Estimated by a model fitted to DFT

With ML-r2SCAN+rVV10, we obtain for a cubic LaRu2(111)/cubic YPt2(111) junction a work of separation (WoS) of 3.67 J/m². With ML-r2SCAN+rVV10, we obtain for a cubic vanadium nitride (100)/tetragonal Ti5Te4(110) junction a work of separation (WoS) of 1.1 J/m².